ML-r2SCAN gives Mo4Ti3Zn [P4/mmm] a ΔHf of -0.1 eV atom⁻¹.